Estimates for ideal, clean interfaces

P63/mmc BaNiO3(10-10) on C2/c Nb2O5(100) was studied in ML-predicted r2SCAN+rVV10, where its ideal work of separation (W_sep) equals 0.85 J/m2.

Within ML-predicted r2SCAN+rVV10, anti-Ruddlesden-Popper Na4OI2 (001) on tetragonal SnO2 (110) is found to have an ideal work of separation (W_sep) of 0.51 J/m2.

Within ML-predicted r2SCAN+rVV10, tetragonal WB (001) on cubic AlP (110) (remark: this method failed a lab check: work of separation) is found to have an ideal work of separation (W_sep) of 1.78 J/m2.

monoclinic Ba2ZnO3 (001) on cubic ZnAl2O4 (100) was studied in ML-predicted r2SCAN+rVV10, where its ideal work of separation (W_sep) equals 2.27 J/m2.